Machine-learning estimates, not calculations

surrogate r2SCAN+rVV10 gives Fm-3m Co(111) on Pm-3m FeNi3(111) an interfacial work of separation of 5.23 J/m2. surrogate r2SCAN+rVV10 gives tetragonal NbAs (103)/tetragonal Ta2Ni (211) an interfacial work of separation of 3.82 J/m2. surrogate r2SCAN+rVV10 gives Zn (0001)/YPO4 (100) (remark: this method failed a lab check: a work of adhesion's change between two substrates) an interfacial work of separation of 0.47 J/m2. surrogate r2SCAN+rVV10 gives cubic HfB12 (111)/tetragonal CoSn2 (110) an interfacial work of separation of 2.9 J/m2. surrogate r2SCAN+rVV10 gives Pnma SrSnO3(101) on P4/nmm ThOS(001) an interfacial work of separation of 1 J/m2. surrogate r2SCAN+rVV10 predicts that Cmcm NaAlF4(010) on Pbcn Rh2O3(010) has an interfacial work of separation of 0.45 J/m2. surrogate r2SCAN+rVV10 predicts that hexagonal Ru (0001)/cubic La (100) has an interfacial work of separation of 3.62 J/m2. surrogate r2SCAN+rVV10 predicts that cubic ScPt (110)/skutterudite IrSb3 (110) (remark: this method failed a lab check: work of separation) has an interfacial work of separation of 2.05 J/m2. surrogate r2SCAN+rVV10 gives Cmcm BaPd(010) on Pm-3m CuAu3(100) an interfacial work of separation of 1.94 J/m2. surrogate r2SCAN+rVV10 predicts that rosiaite-type PbSb2O6 (10-11)/chalcopyrite CaGeN2 (100) has an interfacial work of separation of 2.15 J/m2. surrogate r2SCAN+rVV10 gives hexagonal Co (10-11)/chalcopyrite CuBS2 (110) (remark: this method failed a lab check: work of separation) an interfacial work of separation of 1.97 J/m2. surrogate r2SCAN+rVV10 gives Pnma SnS(100) on R-3m SrNiF6(11-20) an interfacial work of separation of 1.01 J/m2. surrogate r2SCAN+rVV10 gives orthorhombic YSi (010)/cubic Co2MnSi (110) an interfacial work of separation of 2.62 J/m2. surrogate r2SCAN+rVV10 gives hexagonal Sc5Ge3 (10-10)/cubic BaSnO3 (110) (remark: this method failed a lab check: work of separation) an interfacial work of separation of 4.45 J/m2. surrogate r2SCAN+rVV10 gives Fm-3m Cu(110) on Fm-3m LiH(100) (remark: this method failed a lab check: work of separation) an interfacial work of separation of 1.26 J/m2. surrogate r2SCAN+rVV10 predicts that Cd (0001)/SrMoO3 (110) (remark: this method has passed no lab check, and failed one on pairs that react) has an interfacial work of separation of 0.79 J/m2. surrogate r2SCAN+rVV10 gives R-3m BaGeF6(11-20) on Fm-3m YN(100) an interfacial work of separation of 0.77 J/m2. surrogate r2SCAN+rVV10 predicts that rhombohedral Ga2O3 (01-12)/tetragonal CaMoO4 (001) has an interfacial work of separation of 1.61 J/m2. surrogate r2SCAN+rVV10 predicts that rhombohedral PtTe (0001)/hexagonal Tm (0001) has an interfacial work of separation of 2.5 J/m2. surrogate r2SCAN+rVV10 predicts that C2/m Nb2Se(100) on P63/mmc Ti2AlN(10-10) has an interfacial work of separation of 1.53 J/m2. surrogate r2SCAN+rVV10 gives Pm-3m TiRu(100) on Pm-3m Ti3AlC(100) an interfacial work of separation of 6.37 J/m2. surrogate r2SCAN+rVV10 gives rhombohedral AlF3 (0001)/rhombohedral MgPdF6 (0001) an interfacial work of separation of 1.12 J/m2. surrogate r2SCAN+rVV10 gives rutile RuO2 (100)/cubic NbRuSb (110) (remark: this method failed a lab check: work of separation) an interfacial work of separation of 3.21 J/m2. surrogate r2SCAN+rVV10 predicts that rock-salt NdTe (100)/monoclinic ZrO2 (110) (remark: this method failed a lab check: work of separation) has an interfacial work of separation of 1 J/m2. surrogate r2SCAN+rVV10 gives orthorhombic MgSiN2 (100)/trigonal CaZn2As2 (10-11) an interfacial work of separation of 1.07 J/m2. surrogate r2SCAN+rVV10 gives Cmcm CrB(010) on R3m InSe(0001) (remark: this method failed a lab check: work of separation) an interfacial work of separation of 1.47 J/m2. surrogate r2SCAN+rVV10 gives rock-salt InTe (110)/orthorhombic TiGe2 (010) an interfacial work of separation of 1.27 J/m2. surrogate r2SCAN+rVV10 gives P-6m2 NbN(10-10) on I4/mcm Zr2Si(211) an interfacial work of separation of 3.67 J/m2. surrogate r2SCAN+rVV10 gives tetragonal Zr5Te4 (100)/orthorhombic Cu2SnTe3 (121) an interfacial work of separation of 0.91 J/m2. surrogate r2SCAN+rVV10 gives hexagonal BaAg5 (11-21)/α-MoGe2 (101) an interfacial work of separation of 1.93 J/m2. surrogate r2SCAN+rVV10 predicts that Ce (001)/LiF (001) (remark: this method failed a lab check: a work of adhesion's change between two substrates) has an interfacial work of separation of 0.37 J/m2. surrogate r2SCAN+rVV10 gives tetragonal Hf3Ge2 (100)/orthorhombic Ta3N5 (001) (remark: this method failed a lab check: work of separation) an interfacial work of separation of 3.16 J/m2.